Surrogate-model predictions

{"formula": "film of R3̄m Ti₈C₅ (0001) on P3̄m1 SnS₂ (0001)", "xc": "ML-estimated r2SCAN+rVV10", "remark": "this method failed a lab check: work of separation", "ideal work of separation (W_sep) [J/m²]": 3.98}
{"formula": "P41212 MgAs4(100) on I-42m Cu2ZnGeSe4(001)", "xc": "ML-estimated r2SCAN+rVV10", "ideal work of separation (W_sep) [J/m²]": 0.72}
{"formula": "film of Pm3̄m ZrRu (100) on P3̄m1 Co₂AlSi₂ (112̄0)", "xc": "ML-estimated r2SCAN+rVV10", "ideal work of separation (W_sep) [J/m²]": 4.19}
{"formula": "film of I4̄2d CaGeN₂ (001) on P4₂/nmc ZrO₂ (100)", "xc": "ML-estimated r2SCAN+rVV10", "ideal work of separation (W_sep) [J/m²]": 2.09}
{"formula": "film of Fd3̄m MgAl₂O₄ (110) on Pbcn CaNb₂O₆ (100)", "xc": "ML-estimated r2SCAN+rVV10", "ideal work of separation (W_sep) [J/m²]": 0.93}
{"formula": "film of Pnma Co₂Si (100) on P4/mmm K₂PdCl₄ (001)", "xc": "ML-estimated r2SCAN+rVV10", "remark": "this method failed a lab check: work of separation", "ideal work of separation (W_sep) [J/m²]": 1.14}
{"formula": "Pt(111) on V2C(111) (ζ-Fe2N structure)", "xc": "ML-estimated r2SCAN+rVV10", "remark": "this method has passed no lab check, and failed one on pairs that react", "separation work [J/m²]": 4.55}
{"formula": "film of P4/mmm BaNb₇O₉ (001) on P6₃/mmc YSF (101̄0)", "xc": "ML-estimated r2SCAN+rVV10", "remark": "this method failed a lab check: work of separation", "ideal work of separation (W_sep) [J/m²]": 0.8}
{"formula": "film of I4/mcm Ta₂Ni (110) on Cmcm CrB (010)", "xc": "ML-estimated r2SCAN+rVV10", "ideal work of separation (W_sep) [J/m²]": 5.53}
{"formula": "film of Fd3̄m LuIr₂ (110) on Fm3̄m AgCl (110)", "xc": "ML-estimated r2SCAN+rVV10", "remark": "this method failed a lab check: work of separation", "ideal work of separation (W_sep) [J/m²]": 2.22}
{"formula": "film of Fm3̄m YH₂ (111) on P6/mmm YbSi₂ (101̄1)", "xc": "ML-estimated r2SCAN+rVV10", "ideal work of separation (W_sep) [J/m²]": 1.41}
{"formula": "film of Fm3̄m LaSe (100) on F4̄3m GaSb (100)", "xc": "ML-estimated r2SCAN+rVV10", "remark": "this method failed a lab check: work of separation", "ideal work of separation (W_sep) [J/m²]": 1.46}
{"formula": "film of Fd3̄m ZnAl₂O₄ (100) on Pnnm InS (100)", "xc": "ML-estimated r2SCAN+rVV10", "ideal work of separation (W_sep) [J/m²]": 0.94}
{"formula": "C2/m Ni3Sn4(100) on Fm-3m Pd(110)", "xc": "ML-estimated r2SCAN+rVV10", "ideal work of separation (W_sep) [J/m²]": 3.67}
{"formula": "film of P2₁2₁2 Pd₇Se₄ (100) on Pm3̄m RuAl (100)", "xc": "ML-estimated r2SCAN+rVV10", "ideal work of separation (W_sep) [J/m²]": 3.6}
{"formula": "film of Fm3̄m Al (100) on P4/mmm NbRu (101)", "xc": "ML-estimated r2SCAN+rVV10", "ideal work of separation (W_sep) [J/m²]": 3.63}
{"formula": "Fm-3m NdTe(100) on Pm-3m FeNi3(100)", "xc": "ML-estimated r2SCAN+rVV10", "ideal work of separation (W_sep) [J/m²]": 2.41}
{"formula": "film of Pm3̄m SmRh (110) on P4₂/nmc ZrO₂ (101)", "xc": "ML-estimated r2SCAN+rVV10", "remark": "this method failed a lab check: work of separation", "ideal work of separation (W_sep) [J/m²]": 1.63}
{"formula": "Ce (001) on top of CaMoO₄ (001)", "xc": "ML-estimated r2SCAN+rVV10", "remark": "this method failed a lab check: a work of adhesion's change between two substrates", "separation work [J/m²]": 2.15}
{"formula": "film of Cmcm CaAg (001) on Fm3̄m TiC (100)", "xc": "ML-estimated r2SCAN+rVV10", "ideal work of separation (W_sep) [J/m²]": 1.66}
{"formula": "Ta (110) on top of CoSi (001)", "xc": "ML-estimated r2SCAN+rVV10", "remark": "this method has passed no lab check, and failed one on pairs that react", "separation work [J/m²]": 4.6}
{"formula": "film of P6₃/mmc Sr (101̄1) on P6₃/mmc Ti (101̄1)", "xc": "ML-estimated r2SCAN+rVV10", "ideal work of separation (W_sep) [J/m²]": 1.65}
{"formula": "P4/nmm ZrSiS(001) on R-3m PdCoO2(0001)", "xc": "ML-estimated r2SCAN+rVV10", "ideal work of separation (W_sep) [J/m²]": 2.86}
{"formula": "film of I4/mcm Hf₂Si (001) on P2₁/c Ag₂SiS₃ (001)", "xc": "ML-estimated r2SCAN+rVV10", "remark": "this method failed a lab check: work of separation", "ideal work of separation (W_sep) [J/m²]": 2.69}